Surrogate-model predictions

Calculations on Br migration by the interstitial mechanism in BN (space group F-43m) (zinc-blende, charge +3) with surrogate r2SCAN yield a migration barrier of 2.88 eV. Calculations on Cd$_{\mathrm{i}}$ diffusion in C (space group No. 227) (diamond-cubic, q = +2) with surrogate r2SCAN yield a migration barrier of 2.4 eV. With surrogate HSE06, we obtain for La migration by the interstitial mechanism in CdTe (space group F-43m) (zinc-blende, charge +3) a migration barrier of 1.15 eV. With surrogate r2SCAN, we obtain for Pd migration by the interstitial mechanism in ZrO2 (space group P21/c) (monoclinic, charge +4) a migration barrier of 3.33 eV. With surrogate r2SCAN, we obtain for Cr$_{\mathrm{i}}$ diffusion in In1 P1 (space group No. 216) (zinc-blende, q = +3) a migration barrier of 1.46 eV. Calculations on Hf$_{\mathrm{i}}$ diffusion in O3 Sc2 (space group No. 206) (bixbyite, q = +2) with surrogate r2SCAN yield a migration barrier of 2.28 eV. With surrogate HSE06, we obtain for vacancy-mediated S diffusion on the As sublattice in As1 Ga1 (space group No. 216) (zinc-blende, q = 0) a migration barrier of 2.56 eV. Calculations on As$_{\mathrm{i}}$ diffusion in C1 Si1 (space group No. 216) (3C, q = -1) with estimated r2SCAN yield a migration barrier of 1.77 eV. Calculations on vacancy-mediated As diffusion on the O sublattice in O3 Y2 (space group No. 206) (bixbyite, q = +1) with estimated HSE06 yield a migration barrier of 1.98 eV. Calculations on P$_{\mathrm{i}}$ diffusion in Ge1 O2 (space group No. 136) (rutile, q = -1) with ML-HSE06 yield a migration barrier of 1.57 eV. With estimated HSE06, we obtain for vacancy-mediated Te diffusion on the O sublattice in Al2 O3 (space group No. 167) (corundum, q = 0) a migration barrier of 5.06 eV. With estimated r2SCAN, we obtain for Ru$_{\mathrm{i}}$ diffusion in Hf1 O2 (space group No. 14) (monoclinic, q = +4) a migration barrier of 3.18 eV.